Estimates for ideal, clean interfaces

Q: What does ML-predicted r2SCAN+rVV10 give for the orthorhombic TiGe2(010)/hexagonal Mg(10-11) interface?
A: The W_sep is 1.6 J/m^2.

Q: What does ML-predicted r2SCAN+rVV10 give for the D03 Fe3Al(100)/orthorhombic Pd2B(010) interface?
A: The W_sep is 3.9 J/m^2.

Task: estimate the ML-predicted r2SCAN+rVV10 result for the rhombohedral Zr3O(0001)/tetragonal CuAlSe2(103) interface (remark: this method failed a lab check: work of separation).
Answer: W_sep 2.66 J/m^2

Task: estimate the ML-predicted r2SCAN+rVV10 result for the orthorhombic NbB(111)/hexagonal Mg(10-11) interface.
Answer: W_sep 2.52 J/m^2

Task: estimate the ML-predicted r2SCAN+rVV10 result for the hexagonal TaS2(0001)/tetragonal SrTiN2(001) interface (remark: this method failed a lab check: work of separation).
Answer: W_sep 1.09 J/m^2

Q: What does ML-predicted r2SCAN+rVV10 give for Fm-3m Pt(110) on I4/mmm Sm2O2Te(101) (remark: this method failed a lab check: work of separation)?
A: The W_sep is 2.02 J/m^2.

Q: What does ML-predicted r2SCAN+rVV10 give for the orthorhombic ZrSi(010)/CaCu5-type ThIr5(10-10) interface?
A: The W_sep is 4.17 J/m^2.

Q: What does ML-predicted r2SCAN+rVV10 give for the hexagonal Ru(0001)/orthorhombic Cr3C2(100) interface?
A: The W_sep is 5.36 J/m^2.

Q: What does ML-predicted r2SCAN+rVV10 give for I4/mmm TiH2(112) on Cmcm CaTi2O4(021)?
A: The W_sep is 2.74 J/m^2.

Task: estimate the ML-predicted r2SCAN+rVV10 result for the fcc Cu(100)/cubic BaZrO3(110) interface (remark: this method failed a lab check: work of separation).
Answer: W_sep 1.14 J/m^2

Q: What does ML-predicted r2SCAN+rVV10 give for the B2 PrMg(100)/orthorhombic Pd2B(010) interface?
A: The W_sep is 3.12 J/m^2.

Q: What does ML-predicted r2SCAN+rVV10 give for the δ-NbN(100)/cubic YP(100) interface?
A: The W_sep is 1.35 J/m^2.

Task: estimate the ML-predicted r2SCAN+rVV10 result for the NaCl-type ThGe(100)/fcc Ag(110) interface.
Answer: W_sep 1.98 J/m^2

Task: estimate the ML-predicted r2SCAN+rVV10 result for the monoclinic CoGe(100)/tetragonal Sr2TiO4(001) interface (remark: this method failed a lab check: work of separation).
Answer: W_sep 1.24 J/m^2

Q: What does ML-predicted r2SCAN+rVV10 give for the δ-ZnCl2(100)/orthorhombic Cu2CdGeS4(010) interface?
A: The W_sep is 0.66 J/m^2.

Q: What does ML-predicted r2SCAN+rVV10 give for P4/nmm PbClF(001) on P63mc CdBr2(0001) [4H polytype]?
A: The W_sep is 0.19 J/m^2.

Task: estimate the ML-predicted r2SCAN+rVV10 result for P63mc MoN(10-10) on Fm-3m Pt(110).
Answer: W_sep 3.87 J/m^2

Q: What does ML-predicted r2SCAN+rVV10 give for I41/amd CaCrO4(100) on P63mc AlN(10-10)?
A: The W_sep is 0.94 J/m^2.

Q: What does ML-predicted r2SCAN+rVV10 give for the hexagonal Nb4AlC3(0001)/trigonal Ta2C(01-11) interface?
A: The W_sep is 4.85 J/m^2.

Task: estimate the ML-predicted r2SCAN+rVV10 result for the orthorhombic AlGaN2(010) [wurtzite (10-10)]/orthorhombic SrCaSi(001) interface.
Answer: W_sep 1.55 J/m^2

Task: estimate the ML-predicted r2SCAN+rVV10 result for the cubic BP(110)/cubic BeSe(110) interface.
Answer: W_sep 0.75 J/m^2

Task: estimate the ML-predicted r2SCAN+rVV10 result for the Ag(111)/PbO(001) interface (remark: this method failed a lab check: a work of adhesion's change between two substrates).
Answer: W_sep 0.63 J/m^2

Task: estimate the ML-predicted r2SCAN+rVV10 result for the TiN(001)/BaF2(111) interface (remark: this method failed a lab check: a work of adhesion's change between two substrates).
Answer: W_sep 0.64 J/m^2

Q: What does ML-predicted r2SCAN+rVV10 give for the orthorhombic Co2Si(001)/L10 MnPt(110) interface?
A: The W_sep is 3.7 J/m^2.

Task: estimate the ML-predicted r2SCAN+rVV10 result for the fcc Cu(100)/orthorhombic BaI2(001) interface (remark: this method failed a lab check: work of separation).
Answer: W_sep 0.65 J/m^2

Q: What does ML-predicted r2SCAN+rVV10 give for P63/mmc V2AlC(0001) on Pm-3m YPt3(100)?
A: The W_sep is 5.45 J/m^2.

Q: What does ML-predicted r2SCAN+rVV10 give for P63/mmc Ho(0001) on R-3c Ti2O3(11-20)?
A: The W_sep is 2.74 J/m^2.

Q: What does ML-predicted r2SCAN+rVV10 give for the Ti(0001)/Ti-terminated Ti5Si3(0001) interface (remark: this method has passed no lab check, and failed one on pairs that react)?
A: The W_sep is 3.98 J/m^2.

Q: What does ML-predicted r2SCAN+rVV10 give for the cubic Fe4N(100)/zinc-blende ZnTe(100) interface (remark: this method failed a lab check: work of separation)?
A: The W_sep is 2.03 J/m^2.

Q: What does ML-predicted r2SCAN+rVV10 give for P63/mcm Mn5Ge3(10-10) on P63/mmc Ti(0001)?
A: The W_sep is 3.87 J/m^2.

Q: What does ML-predicted r2SCAN+rVV10 give for the tetragonal CoPt(001)/cubic GaAs(100) interface (remark: this method failed a lab check: work of separation)?
A: The W_sep is 3.1 J/m^2.

Q: What does ML-predicted r2SCAN+rVV10 give for Cmcm SrSn(001) on Cc Ga2Se3(010) (remark: this method failed a lab check: work of separation)?
A: The W_sep is 1.11 J/m^2.